Estimated by a model fitted to DFT

Calculations on the α-B6O (10-11)/rhombohedral RbTbSe2 (10-14) interface with ML-estimated r²SCAN+rVV10 yield a work of separation of 1.29 J/m².

With ML-estimated r²SCAN+rVV10, we obtain for Pnma CaH2(001) on P-3m1 La2O3(0001) a work of separation of 0.99 J/m².

With ML-estimated r²SCAN+rVV10, we obtain for the monoclinic Co2Al9 (101)/tetragonal Zr3Te (101) interface a work of separation of 2.69 J/m².

Calculations on R-3m Bi3Se4(0001) on C2/m NbSb2(10-1) with ML-estimated r²SCAN+rVV10 yield a work of separation of 0.3 J/m².

With ML-estimated r²SCAN+rVV10, we obtain for I41/amd YSi2(103) on Fm-3m Rh(100) a work of separation of 5.22 J/m².

Calculations on a film of Au (111) on Sc-terminated ScB2 (11−21) with ML-estimated r²SCAN+rVV10 (remark: this method has passed no lab check, and failed one on pairs that react) yield a work of separation of 2.71 J/m².

Calculations on a film of TiAl (101) on W-terminated W2B (001) with ML-estimated r²SCAN+rVV10 (remark: this method has passed no lab check, and failed one on pairs that react) yield a work of separation of 5.01 J/m².

Calculations on the rhombohedral Ni3Se2 (10-11)/cubic GaSb (110) interface with ML-estimated r²SCAN+rVV10 (remark: this method failed a lab check: work of separation) yield a work of separation of 0.78 J/m².